V(P) in BeInPS in R3m was studied in ML-DD-RSH-CAM (remark: further charges may be stable), where its transition level above valence band (+1/0) equals 1.0 eV.
Within ML-DFT-r2SCAN, the P_Ir + Ir_P antisite pair in IrP₂ in C2/c (charge: 0) is found to have an energy to exchange two nearby atoms of 5.0 eV.